Rough figures, taken from calculations and perturbed at random

Compound	Space group	System	Functional	Result
zircon-type hafnium(IV) silicate	-	complex formed by a La-for-Hf substitution and a B-for-Si substitution	approximate DFT-HSE06	E_b (B_Si^+ + La_Hf^- ⇌ (B_Si–La_Hf)^0, positive if bound) 1.46 eV
hexagonal La2O3	P-3m1	Ge on La's site next to Ge on La's site	approximate DFT-HSE06	(0/2-) defect level above the top of the valence band 3.98 eV